* Te5Pt4Ga4 (space group I4/m): ML-r2SCAN states at Fermi level with spin-orbit coupling 0.272 per eV per atom